These calculated values have been blurred a little, so none is exact.

For the 2D heterostructure BiOI/HfNCl (remark: this method failed a lab check: barrier for holes), the approximate r2SCAN+rVV10 with HSE06 band edges hole barrier from the lower sheet into the upper is about -1.04 eV.
[approximate r2SCAN+rVV10 with HSE06 band edges] The hole barrier from the lower sheet into the upper for the 2D heterostructure PdS2/MoTeSe (remark: this method failed a lab check: barrier for holes) is -0.11 eV.
Approximate r2SCAN+rVV10 with HSE06 band edges puts the hole barrier from the lower sheet into the upper for WS2 on SnSb2Te4 (remark: this method failed a lab check: barrier for holes) at about 0.98 eV.
The approximate r2SCAN+rVV10 with HSE06 band edges hole barrier from the lower sheet into the upper for the 2D heterostructure BiBrTe/BiTeBr (remark: this method failed a lab check: barrier for holes) is about -1.21 eV.
Approximate r2SCAN+rVV10 with HSE06 band edges | the 2D heterostructure WTeSe/MgAl2Se4 (remark: this method failed a lab check: barrier for holes) | hole barrier from the lower sheet into the upper | 0.17 eV
In approximate r2SCAN+rVV10 with HSE06 band edges, the hole barrier from the lower sheet into the upper associated with the 2D heterostructure AlOCl/MoSi2N4 (remark: this method failed a lab check: barrier for holes) is 2.8 eV.
The approximate r2SCAN+rVV10 with HSE06 band edges functional places the hole barrier from the lower sheet into the upper for the 2D heterostructure LaOBr/MoSeTe (remark: this method failed a lab check: barrier for holes) at about 2.71 eV.
